Surrogate-model predictions for materials that may not exist.

hexagonal BeO(11-20) on cubic AlAs(110) / ML-r²SCAN+rVV10 (remark: this method failed a lab check) / interfacial work of separation 0.5 J m⁻²
trigonal V6C5(0001) on orthorhombic Si2N2O(110), coincidence cell 2 / ML-r²SCAN+rVV10 (remark: this method failed a lab check) / interfacial work of separation 2.4 J m⁻²